Estimates for ideal, clean interfaces

Calculations on LaOCl (001) with a LaSb (100) overlayer with ML-predicted r2SCAN+rVV10 (remark: this method failed a lab check: work of separation) yield a work of separation of 0.29 J/m².
With ML-predicted r2SCAN+rVV10, we obtain for TlBiTe2 (0001) with a Cu (111) overlayer (remark: this method failed a lab check: work of separation) a work of separation of 0.75 J/m².